# Neural-network predictions for real and hypothetical materials (not first-principles results)

With ML-r2SCAN+rVV10, we obtain for a Fd-3m LaRh2 (111)/P21/c La2SiO5 (100) junction (remark: this method failed a lab check) an interfacial work of separation of 1.6 J/m^2.

With ML-r2SCAN+rVV10, we obtain for a Cmcm TaB (010)/I4/mmm Sr2ZnN2 (001) junction (remark: this method failed a lab check) an interfacial work of separation of 2.4 J/m^2.

Calculations on a Fd-3m Si (111)/Fm-3m TiN (100) junction with ML-r2SCAN+rVV10 (remark: this method failed a lab check) yield an interfacial work of separation of 1.7 J/m^2.

Calculations on an I41/amd Zr9S2 (001)/I4/mcm Co2B (101) junction with ML-r2SCAN+rVV10 (remark: this method failed a lab check) yield an interfacial work of separation of 4.7 J/m^2.